{"formula": "Ba1 Ca3 Ga1 In2 Pd1", "sg": "Cm, no. 8", "xc": "ML-r²SCAN", "interband ε2 (1.5 eV)": 21.7}